{"formula": "CsLiNaSb", "sg": "P21/m", "case": "(10-1)-oriented surface", "xc": "ML-r2SCAN+rVV10", "ionisation energy [eV]": 2.3}
{"formula": "non-crystalline Ni77Si23 (ρ = 2.815 g/cm³)", "xc": "ML-r2SCAN meta-GGA", "remark": "a learned potential made the glass", "static dielectric constant": 16}
{"formula": "In3Sc2Se6Y", "sg": "C2/m", "case": "La substitutional on Sc", "xc": "ML-r2SCAN+rVV10 with HSE06 band edges", "remark": "further charges may be stable", "(0/1−) thermodynamic transition level above the valence band edge [eV]": 0.8}
{"formula": "DyS3Yb", "sg": "Cmcm", "xc": "ML-HSE06 hybrid DFT", "remark": "4f levels left out", "predicted energy band gap [eV]": 1.5}
{"formula": "Ca4As2O(001) [I4/mmm]/InP(110) [F-43m] interface", "xc": "ML-r2SCAN+rVV10", "remark": "this method failed a lab check", "ideal work of separation [J/m²]": 0.7}
{"formula": "MoN6Zr5", "sg": "C2/m", "case": "(131)-oriented surface", "xc": "ML-r2SCAN meta-GGA", "surface energy [J/m²]": 1.5}
{"formula": "In(101) on ZnTiO3(10−14) (ilmenite structure)", "xc": "ML-r2SCAN+rVV10", "remark": "this method failed a lab check", "ideal work of separation [J/m²]": 0.6}
{"formula": "PdCoO2(01-15) [R-3m]/Ba3Nb2O8(0001) [R-3m]", "xc": "ML-r2SCAN+rVV10 with HSE06 band edges", "remark": "this method failed a lab check", "Ec − EF at the interface [eV]": 2.3}